# Neural-network predictions (not first-principles results)

ML-r²SCAN run on TiMg3Li2O6 [C2/m] finished: hole effective mass = 1.98 mₑ